Formula	Method	Remark	n-type SBH [eV]
cubic Co2FeSi (110)/cubic ZnGa2O4 (111) contact	ML-r2SCAN+rVV10 with HSE06 band edges	this method failed a lab check	1.10